Learned estimates of DFT results for known or invented materials:

Formula & Functional & Remark & Young modulus [GPa] \\
\hline
a-HfO$_{2}$–Al$_{2}$O$_{3}$–SiO$_{2}$ (65.1 mol% HfO$_{2}$, 20.5 mol% Al$_{2}$O$_{3}$, 14.5 mol% SiO$_{2}$) & ML-r2SCAN+rVV10 & a learned potential made the glass & 141 \\